GaCrO<sub>2</sub> (R-3) was studied in ML-r2SCAN+U, where its estimated band gap equals 0.1 eV.
Cu<sub>2</sub>AgSb (10-12) (P6<sub>3</sub>/mmc) was studied in ML-DFT (r2SCAN), where its adsorption energy of NH3 by r2SCAN equals -0.6 eV.
Within ML-r2SCAN+rVV10 with HSE06 band edges, the KLuS<sub>2</sub>(0001)/Ge<sub>2</sub>Sb<sub>2</sub>Te<sub>5</sub>(0001) heterointerface is found to have a valence offset (film less substrate) of 0.2 eV.
Within ML-DFT (r2SCAN), the Mg impurity in Ag at T = 400 K is found to have a free energy of segregation to grain boundaries of -0.2 eV.
Within ML-DFT (r2SCAN), GdSc<sub>3</sub>O<sub>6</sub> (P2<sub>1</sub>2<sub>1</sub>2<sub>1</sub>) is found to have an estimated band gap of 4.4 eV.
Within ML-r2SCAN+rVV10, the (210) surface of YPS (Pnma) is found to have an ionization potential of 4.6 eV.
La14In10W6N13 (R3m) was studied in ML-DFT (r2SCAN), where its resistivity at 300 K equals 97 μΩ cm.
Within ML-DFT (r2SCAN), Ac3 Ag4 Ho1 O8 (Pmn2_1) is found to have a shear modulus of 22 GPa.